Estimates, from a fitted model

For each compound: ML-estimated optical dielectric constant; ML-estimated thermal conductivity [W m⁻¹ K⁻¹]; ML-estimated Debye temperature [kelvin]; ML-estimated highest optical phonon frequency [cm⁻¹]; ML-estimated Young modulus [gigapascals]
Al0.6In0.4N: 4.9 22.0 605 767 238
Sr2BaO3: 3.6 2.73 362 312 123
AlKSe2: 4.1 1.59 191 406 26.3
NP: 5.6 48.0 528 961 138
Cs0.2Rb0.8Br (Fm-3m, No. 225): 2.4 1.43 130 97.5 16.6
Sm2SO4: 3.9 2.03 354 847 117
ScCsO2: 3.5 2.36 308 636 90
Sr2Mg2Fe12O22: 4.8 4.84 502 755 154
Mg2NiBr2O2: 3.5 4.45 304 658 70
Cd0.9Zn0.1As2: 11 1.72 219 266 57
SBi2Pb4O10 (P2_1/c, No. 14): 4.7 0.89 191 930 47.4
Ta2ZrO7: 5.0 3.26 466 944 231
MgAs2: 9 3.98 267 313 52
Bi4AgGaMnSe9: 12 0.58 170 225 44.8
Nb2Ba4O9: 3.7 1.84 303 798 85
EuBa2TeO6: 4.2 3.11 360 729 149
PtTa2S7: 13 10.7 237 422 68
HgBa2S3: 5.7 0.71 203 294 55
TeS: 11 1.91 166 316 32.5
Cs3LiI4: 3.1 0.57 123 141 17.3
Fe0.49Cu0.51Se (P4/nmm, No. 129): 13 6.7 223 267 47.5
YGeH7: 5.5 3.05 438 1918 71
Rb3BH6: 2.6 1.19 206 2231 18.4
CrRbF4: 2.2 1.85 353 565 74
Eu2BaO4: 4.3 2.71 329 520 131
V4Dy3Na3O16: 3.7 2.89 400 903 98
Ba5Al6O14: 2.9 2.55 375 898 103
SnFe2Se3 (Fm-3m, No. 225): 18 1.80 236 246 72
CaCu3Si3Sn4O18: 3.5 3.43 514 965 169
Au0.64In0.13Ga0.207Al0.023N: 10 5.9 260 869 113
Al0.64In0.13Ga0.2277B0.0023N: 4.6 11.7 708 804 268
MgPr2O4: 4.3 2.93 457 602 192